amorphous La₀.₈₄Ti₀.₁₆O₁.₅₈ | ML-r2SCAN with HSE06's shift (remark: a learned potential made the glass; this method failed a lab check) | predicted optical band gap (Tauc): 4.68 eV